Estimates, from a fitted model

ML-estimated characteristic Debye temperature [K]
Au₀.₀₉Pt₀.₉₁Te₂ = 198
Pd₀.₀₂Ni₀.₉₈Se = 280
BaCo2Bi2 = 171
RuNiSi = 397
Zn₂B₂O₅ = 488
BaAg9Rh2 = 211
ZrPd₁.₈Ni₀.₂Al = 197
GaBrO₄ [P3₁21, trigonal] = 264
Be₀.₉₅V₀.₀₅ = 1149
Fe₂CdSe₃ = 198
Ba₂Se₃As₂O₂ = 197
Al6Tb = 430
SnTi = 321
PrGa₀.₆Sn₁.₄Ag₂ = 231
Ni₀.₂₇Mo₀.₇₃ = 439
SrMg2As2 = 346